Estimated by a model fitted to DFT

Crystal & Method & Work of separation [J/m²] \\
\hline
cubic Fe(110)/orthorhombic SrNbO$_{3}$(100) stack & ML-predicted r2SCAN+rVV10 & 2.9 \\
tetragonal MoO$_{2}$(100)/C40 NbGe$_{2}$(10-10) stack & ML-predicted r2SCAN+rVV10 & 1.67 \\
tetragonal Ti$_{5}$Se$_{4}$(100)/cubic TmAu(110) stack & ML-predicted r2SCAN+rVV10 & 1.49 \\
cubic Ir(110)/orthorhombic NiGe(001) stack & ML-predicted r2SCAN+rVV10 & 3.95 \\